Formula; Symmetry; Case; Functional; Result
Pb3O2(TeO3); Cmc2_1; -; ML-r²SCAN+rVV10; hole effective mass 2.73 m0
Ca6Th3InN9; Cc; -; ML-r2SCAN; hole effective mass 2.45 m0
Ca10Mg3Cd2Bi5Sb5; P-1; -; ML-r²SCAN+rVV10; hole effective mass 0.39 m0
CuAlOS; Cc; carriers: holes; ML-HSE06 with spin-orbit coupling where it matters, averaged at 300 K, over all directions; average hole effective mass (HSE06) 1.52 m0
O13H11NSTe; P-1; -; ML-r²SCAN+rVV10; hole effective mass 24.2 m0
MnBi2Se2S2; F-43m; -; ML-r²SCAN+rVV10; hole effective mass 1.26 m0
Li2NiP2S6; R-3m; -; ML-r2SCAN; hole effective mass 1.51 m0
CsLiPuBr5; C2/c; -; ML-r²SCAN+rVV10; hole effective mass 24.8 m0
SrGeOSe; Pccn; -; ML-r²SCAN+rVV10; hole effective mass 1.10 m0
Rb6Ca2PuI6Br8; Pnma; -; ML-r²SCAN+rVV10; hole effective mass 3.5 m0
AlGeS3; R-3; -; ML-r2SCAN; hole effective mass 1.14 m0
C4H10Zn4S2; P2_1/c; -; ML-r²SCAN+rVV10; hole effective mass 2.21 m0